These notes report only estimates from a machine-learned model of what the named methods would give, not calculations or measurements. Some random noise has been added.

System: the Mg-on-Ge substitution at the interface of NiSi2 on Ge (111) (remark: an idealized interface); functional: ML-predicted DFT-r2SCAN; segregation energy: -1.03 eV.
If you need the work of separation (relaxed separated slabs minus the joined interface, per unit area, with the impurity on its preferred side) for a layer of Cd (0001) on a substrate of HfC (001) with 12.1 atoms of Al per square nanometre sandwiched between them (remark: this method has passed no lab check, and failed one on pairs that react), ML-predicted r²SCAN+rVV10 gives 1.36 J/m².
If ML-predicted DFT-HSE06 is used for a vacancy decorated with three As and one S on adjacent substitutional sites in diamond cubic Si (Fd3̄m) (remark: all defects neutral), the resulting cumulative binding energy is 8.1 eV.
For the Pt$_{\mathrm{i}}$–Sn$_{\mathrm{In}}$ center in CuAu-I ordered In$_{0.5}$Ga$_{0.5}$As (P$\bar{4}$m2, tetragonal, ordered alloy structure), the ML-predicted DFT-HSE06 pair binding energy for neutral defects (positive means attraction) is 0.52 eV.
We report the ML-predicted DFT-HSE06 binding energy for neutral pair from neutral constituents (positive if bound) for Cl on Ge's site next to Te on Ge's site in diamond-cubic Ge (Fd-3m) as 2.1 eV.
For reference, the ML-predicted DFT-r2SCAN work of separation after relaxation for the interface between W (110) and Co-terminated CoSi (111) containing B at an areal density of 9.0 nm^-2 (remark: not checked against measurements) is about 3.8 J/m².
The ML-predicted r²SCAN+rVV10 functional places the relaxed work of separation (cost per unit area of detaching the film, with the impurity on the more favourable face) for W (110) in contact with LaAlO3 (10-14) across an interface containing 3.7e14 atoms/cm² of C (remark: this method failed a lab check: a work of adhesion's change between two substrates) at 2.28 J/m².
This section concerns the (V_Ge + Bi_Ge) complex in rutile germania (P4_2/mnm), whose pairing energy (neutral defects, > 0 is attractive) in ML-predicted DFT-HSE06 is 3.7 eV.
Applied to a complex of a substitutional Br impurity at the F site and Mo in an interstitial position (Br_F–Mo_i) in fluorite CaF2, ML-predicted DFT-HSE06 gives the binding energy of the complex (energy cost of separating the pair) for neutral pair from neutral constituents as -0.2 eV.
For an interstitial H atom at the interface that Si (100) forms with a-Al2Mg2O5 (remark: an idealized interface; a learned potential made the glass), the interface segregation energy (referenced to the dopant inside the semiconductor, negative if the best interface site attracts it) at the ML-predicted DFT-r2SCAN level of theory is -0.8 eV.
ML-predicted DFT-r2SCAN puts the best-site segregation energy (interface minus semiconductor interior) for an interface between HfRh and Si (111) containing a single Cl interstitial (remark: an idealized interface) at -2.74 eV.
[ML-predicted DFT-HSE06] The complex binding energy (neutral pair from neutral constituents, energy cost of separating the pair) for Ba on Si's site next to interstitial B in zinc-blende SiGe (F-43m, an ordered alloy) is about 2.5 eV.
The ML-predicted DFT-HSE06 number for the Eb for neutral pair from neutral constituents (energy cost of separating the pair) of Y on Ge's site next to interstitial Zn in zinc-blende SiGe (F-43m, an ordered alloy) is 3.7 eV.
Our ML-predicted DFT-HSE06 estimate of the binding energy (positive if they attract) (between neutral defects) for an As–Bi defect pair (As_Te–Bi_Te) in cubic zinc telluride is 0.1 eV.
Note that the ML-predicted DFT-r2SCAN dopant segregation energy (positive if the dopant prefers the semiconductor interior to every interface site) for Bi at a site normally held by Ge at the interface between Pd5In3 (relaxed from COD 1539292) and Ge (100) (remark: an idealized interface) is -2.0 eV.
For a substitutional W impurity paired with a substitutional Se impurity (WSi–SeSi) in elemental silicon, the association energy (positive = bound) for neutral pair from neutral constituents expected from ML-predicted DFT-HSE06 is 1.83 eV.
Based on ML-predicted DFT-HSE06, the E_b (neutral defects, > 0 is attractive) for Ti_Si–Cr_i in zinc blende carborundum is estimated at about 1.3 eV.
